# ML estimates

Q: What does ML-r2SCAN+rVV10 give for the (011) surface of Bi6O5F8 [Pnma]?
A: The surface energy γ is 0.56 J/m2.